compound & space group & theory & low-frequency dielectric constant \\
\hline
Cu$_2$GeMoO$_6$ & P2$_1$/m & ML-r2SCAN and HSE06 & 15.8 \\
Sr$_6$YAl(BSe$_3$)$_6$ & R-3 & ML-DFT (r2SCAN) & 12.3 \\